Surrogate-model predictions

ML-estimated r2SCAN+rVV10 predicts that the orthorhombic CaH2(001)/orthorhombic KAuO2(001) interface has an interfacial work of separation of 0.25 J/m2. ML-estimated r2SCAN+rVV10 gives P41212 SiO2(001) on Pnma CaH2(100) an interfacial work of separation of 2.22 J/m2. ML-estimated r2SCAN+rVV10 predicts that the TaN(10-11) [P-62m]/orthorhombic perovskite YScO3(100) interface (remark: this method failed a lab check: work of separation) has an interfacial work of separation of 2.17 J/m2. ML-estimated r2SCAN+rVV10 predicts that the cubic Mg2Si(110)/tetragonal Cu2HgGeS4(110) interface has an interfacial work of separation of 1.44 J/m2. ML-estimated r2SCAN+rVV10 predicts that the tetragonal VNi3(112)/hexagonal LaCu2(10-10) interface has an interfacial work of separation of 3.36 J/m2. ML-estimated r2SCAN+rVV10 gives the orthorhombic MoO3(100)/rhombohedral RbHoS2(11-20) interface an interfacial work of separation of 0.51 J/m2. ML-estimated r2SCAN+rVV10 gives Fdd2 Ag2O3(010) on I-4 Cu2ZnSnS4(001) an interfacial work of separation of 2.1 J/m2. ML-estimated r2SCAN+rVV10 gives the tetragonal TiGa3(101)/orthorhombic PbO(100) interface (remark: this method failed a lab check: work of separation) an interfacial work of separation of 0.47 J/m2. ML-estimated r2SCAN+rVV10 gives the B1 NdS(100)/orthorhombic PdP2O6(010) interface (remark: this method failed a lab check: work of separation) an interfacial work of separation of 1.5 J/m2. ML-estimated r2SCAN+rVV10 gives the tetragonal Pt2Si(101)/β-TeO3(01-12) interface (remark: this method failed a lab check: work of separation) an interfacial work of separation of 2.34 J/m2. ML-estimated r2SCAN+rVV10 predicts that the cubic ZnS(110)/cubic PbTe(110) interface has an interfacial work of separation of 0.42 J/m2. ML-estimated r2SCAN+rVV10 predicts that the cubic CaO(100)/tetragonal SrMoO4(001) interface has an interfacial work of separation of 0.51 J/m2. ML-estimated r2SCAN+rVV10 gives the monoclinic MoO2(10-1)/cubic Laves phase MgCu2(111) interface an interfacial work of separation of 2.3 J/m2. ML-estimated r2SCAN+rVV10 gives I-42m V3S(100) on I4/mmm TaNi2(112) an interfacial work of separation of 4.68 J/m2. ML-estimated r2SCAN+rVV10 gives Rh(001) on top of TaSi2(10−11) (C40 structure) (remark: this method has passed no lab check, and failed one on pairs that react) an interfacial work of separation of 5.09 J/m2. ML-estimated r2SCAN+rVV10 predicts that the hexagonal TiB2(10-12)/orthorhombic PdSe2(001) interface (remark: this method failed a lab check: work of separation) has an interfacial work of separation of 2.71 J/m2. ML-estimated r2SCAN+rVV10 predicts that the fcc Cu(111)/rhombohedral Ca2PI(10-14) interface (remark: this method failed a lab check: work of separation) has an interfacial work of separation of 1.16 J/m2. ML-estimated r2SCAN+rVV10 gives the tetragonal CoGa3(001)/L12 TmIn3(100) interface an interfacial work of separation of 2.44 J/m2. ML-estimated r2SCAN+rVV10 predicts that the AlB2-type ThNi2(10-10)/orthorhombic ZrSi(010) interface has an interfacial work of separation of 4.11 J/m2. ML-estimated r2SCAN+rVV10 gives the cubic Ir3Ge7(100)/skutterudite IrAs3(100) interface (remark: this method failed a lab check: work of separation) an interfacial work of separation of 2.18 J/m2. ML-estimated r2SCAN+rVV10 gives Sr(111) on top of SrMoO4(001) (scheelite structure) (remark: this method failed a lab check: a work of adhesion's change between two substrates) an interfacial work of separation of 0.9 J/m2. ML-estimated r2SCAN+rVV10 predicts that P63/mcm Hf5Si3(0001) on P6/mmm YSi2(10-11) has an interfacial work of separation of 2.79 J/m2. ML-estimated r2SCAN+rVV10 predicts that the monoclinic MoO2(010)/cubic MgPd(110) interface has an interfacial work of separation of 1.74 J/m2. ML-estimated r2SCAN+rVV10 gives P-6m2 WC(11-20) on Pca21 HfO2(210) (remark: this method failed a lab check: work of separation) an interfacial work of separation of 2.47 J/m2. ML-estimated r2SCAN+rVV10 predicts that the hexagonal Pt2Si3(0001)/orthorhombic MoP2(111) interface has an interfacial work of separation of 2.38 J/m2. ML-estimated r2SCAN+rVV10 gives the oP10-CrB4(100)/cubic GaSb(100) interface (remark: this method failed a lab check: work of separation) an interfacial work of separation of 2.69 J/m2. ML-estimated r2SCAN+rVV10 predicts that the face-centered cubic Pd(110)/orthorhombic Ag2SO4(011) interface (remark: this method failed a lab check: work of separation) has an interfacial work of separation of 1.63 J/m2. ML-estimated r2SCAN+rVV10 predicts that the CrB-type TaB(111)/hexagonal AlN(11-20) interface (remark: this method failed a lab check: work of separation) has an interfacial work of separation of 2.23 J/m2. ML-estimated r2SCAN+rVV10 predicts that the α-BaCu2Se2(101)/rhombohedral Ge4As2Te7(0001) interface has an interfacial work of separation of 0.36 J/m2. ML-estimated r2SCAN+rVV10 predicts that Im-3m V(100) on Cmc21 Bi2GeO5(100) (remark: this method failed a lab check: work of separation) has an interfacial work of separation of 4.11 J/m2. ML-estimated r2SCAN+rVV10 gives the tetragonal Mn3Ga(001)/orthorhombic OsAs2(010) interface (remark: this method failed a lab check: work of separation) an interfacial work of separation of 3.01 J/m2. ML-estimated r2SCAN+rVV10 predicts that Pm-3m TiTc(100) on Pm-3m CoAl(110) has an interfacial work of separation of 4.21 J/m2.